These calculated values have been blurred a little, so none is exact

* HfO2 (space group Pca21), N on O's site next to Si on Hf's site: approximate HSE06 (remark: N_O–Si_Hf(+5) has rearranged away from the named sites; N_O–Si_Hf(+5) may not be converged; N_O–Si_Hf(+4) has rearranged away from the named sites) (5+/4+) CTL above the VBM 1.3 eV